# Learned estimates of DFT results for materials that may not exist

## Al4ZrC4 (P-3m1, no. 164)
ML-r²SCAN results
shear modulus: 130 GPa

## monolayer MoSe2 on IrTe2
ML-r2SCAN+rVV10 with HSE06 band edges results
remark: this method failed a lab check
Schottky barrier to the conduction band: 0.98 eV

## alpha-Ta, Ba as a dilute alloying solute
ML-r²SCAN results
enthalpy of solution from the pure element: 5.01 eV

## amorphous Zr43Hf28Co16Si13 oxide
ML-r2SCAN with HSE06's shift results
remark: a learned potential made the glass; this method failed a lab check
predicted Eg (Tauc): 4.74 eV

## single-layer α-In2Se3 (octahedral In down) supported on HfTe2
ML-r2SCAN+rVV10 with HSE06 band edges results
remark: this method failed a lab check
Schottky barrier to the conduction band: -0.16 eV

## K0.5Ag0.5SbO3/PbGeO3 on SrTiO3(001)
an ML model of a dielectric-dependent hybrid with spin–orbit coupling results
remark: this method failed a lab check
conduction band offset (PbGeO3 relative to K0.5Ag0.5SbO3): 0.05 eV

## ZrZnO3 (R-3, no. 148)
ML-HSE results
predicted VBM–CBM gap: 5.62 eV

## (Gd,Tm)Ox-inserted amorphous SiO2/HfO2 (inserted cations: 75% Gd, 25% Tm)
ML-r²SCAN results
remark: a learned potential made the glass; this method failed a lab check; the HfO2 is largely crystalline
shift in threshold voltage: -0.395 V

## Rh6Ni6CrBa3O20 (C2, no. 5)
ML-r2SCAN+U results
predicted VBM–CBM gap: 0.31 eV

## Ru6CdCr2Ti9Se28 (Fd-3m, no. 227)
ML-r²SCAN results
remark: without LO-TO splitting
highest Γ-point phonon frequency: 311 cm⁻¹

## BiKTeSe (R3m, no. 160)
ML-HSE results
predicted VBM–CBM gap: 1.71 eV

## Zn2Y5Se2 (Cmce, no. 64)
ML-r²SCAN results
average linear thermal expansion coefficient at 300 K: 13.1 ppm/°C